Estimated by a model fitted to DFT

formula & method & W_sep [J/m2] \\
\hline
Fd-3m Si(110) on Pna21 LiB3O5(100) & surrogate r²SCAN+rVV10 & 1.46 \\